| Crystal | Symmetry | Method | Ideal solar conversion efficiency of a 0.5 micron thick PV cell without phonon-assisted absorption [%] |
|---|---|---|---|
| Mn4B2Ru3O12 | R3m | ML-r2SCAN+U shifted to the HSE06 gap | 23.3 |
| VCs2O2Se | C2/m | ML-r2SCAN+rVV10 shifted to the HSE06 gap | 2.6 |
| C11H12N2O3Se | P-1 | ML-r2SCAN+rVV10 shifted to the HSE06 gap | 2.7 |
| BaFe2MgO5 | Pnma | ML-r2SCAN+U shifted to the HSE06 gap | 0.6 |
| thallium chromium fluoride (TlCr2F9) | P321 | ML-r2SCAN shifted to the HSE06 gap | 0.0 |
| Cu3TeS3F | R3m | ML-r2SCAN shifted to the HSE06 gap | 22.2 |
| gallium iridium bromide (GaIrBr6) | C2 | ML-r2SCAN+rVV10 shifted to the HSE06 gap | 2.1 |
| Tl2RbIn3F12 | R-3m | ML-r2SCAN+U shifted to the HSE06 gap | 0.0 |
| PbHfCeLaBr2O5 | Cm | ML-r2SCAN+rVV10 shifted to the HSE06 gap | 2.4 |
| cadmium gallium tin oxide (CdGa2SnO6) | R3 | ML-r2SCAN shifted to the HSE06 gap | 0.9 |
| potassium bismuth molybdenum oxide (K3BiMo3O12) | Pnma | ML-r2SCAN shifted to the HSE06 gap | 0.0 |
| Tc3Mg5Cs2Br18Cl6 | P-31m | ML-r2SCAN+U+rVV10 shifted to the HSE06 gap | 5.2 |
| cesium europium magnesium antimonide (Cs2EuMgSb2) | P-4m2 | ML-r2SCAN+rVV10 shifted to the HSE06 gap | 26.0 |
| C16H22Br6F2N2Sn | P-1 | ML-r2SCAN+rVV10 shifted to the HSE06 gap | 1.7 |
| BLuO3 | Pnma | ML-r2SCAN shifted to the HSE06 gap | 0.0 |
| N11H12Ba2O4 | C2 | ML-r2SCAN+rVV10 shifted to the HSE06 gap | 7.6 |
| Sr3GeO4 | Pmn21 | ML-r2SCAN shifted to the HSE06 gap | 0.1 |
| Rb4GeO3 | Cc | ML-r2SCAN shifted to the HSE06 gap | 5.9 |
| SrSiO2S | Cmcm | ML-r2SCAN shifted to the HSE06 gap | 0.0 |
| Mo3ReSe4O4 | P3m1 | ML-r2SCAN+rVV10 shifted to the HSE06 gap | 14.2 |
| roterbärite (PdCuBiSe3) | - | ML-r2SCAN+rVV10 shifted to the HSE06 gap | 27.1 |
| Mg11V5O4F12 | Pm | ML-r2SCAN+U shifted to the HSE06 gap | 9.0 |
| BaTiTc2O8 | P-3m1 | ML-r2SCAN shifted to the HSE06 gap | 25.5 |
| RaIF | P4/nmm | ML-r2SCAN+rVV10 shifted to the HSE06 gap | 0.0 |